Formula, Symmetry, Method, Average longitudinal optical (LO) phonon energy [meV]
Ba3OS5Sr3, P-1, ML-r2SCAN+rVV10 and r2SCAN, 33.7